VRh6Al [P4/mmm]; ML-r2SCAN meta-GGA; E_f: -0.5 eV per atom